Approximate values from a learned model (not simulated directly).

[ML-DFT (r2SCAN)] orthorhombic SrZnGeO4 [No. 19], neutral point defect V_O, oxygen-rich environment: formation energy E_f = 3.68 eV